Rough figures, taken from calculations and perturbed at random

[approximate HSE06] Hf0.5Zr0.5O2 in hafnia's polar orthorhombic form, with Hf and Zr in alternate (001) planes, C_O-La_Zr complex: thermodynamic +1/0 level above the valence band = 2.65 eV
[approximate HSE06] hafnon, HfSiO4, N_O-N_O pair: transition level for +1/0 relative to the VBM = 2.61 eV
[approximate HSE06] 4H-SiC, nearest-neighbour configuration of the B-on-Si substitution and B at a site normally held by Si (remark: the host may rearrange around B_Si–B_Si(+2); at or just beyond a band edge in HSE06): +2/0 charge-state transition energy above the VBM = -0.44 eV
[approximate HSE06] wurtzite AlN, one Be atom in place of a host Al atom paired with the Al monovacancy at nearest-neighbour distance (remark: Be_Al–v_Al(+1) can rearrange into a lower defect; the host may rearrange around Be_Al–v_Al(+1); Be_Al–v_Al can rearrange into a lower defect): +1/0 ionization level above the VBM = 1.63 eV
[approximate HSE06] α-Al2O3 (R-3c), C at an O site next to C in place of one O atom (remark: C_O–C_O(+6) may not be converged; C_O–C_O(+4) may not be converged; the host may rearrange around C_O–C_O(+4); a level of C_O–C_O may be missing): ε(+6/+4) referenced to the valence band edge = 0.52 eV
[approximate HSE06] monoclinic ZrO2, W_Zr substitution: thermodynamic 0/-1 level above the valence band = 4.78 eV
[approximate HSE06] monoclinic HfO2 (P21/c), Y_Hf-Li_i pair (remark: some electrons of Y_Hf–Li_i(-2) may be the host's own): location of ε(0/-2) above the valence band edge = 5.66 eV
[approximate HSE06] BN (F-43m), substitutional Si on the B site as a nearest neighbour of the C_N substitutional defect: +1/0 charge-state transition energy above the VBM = 0.17 eV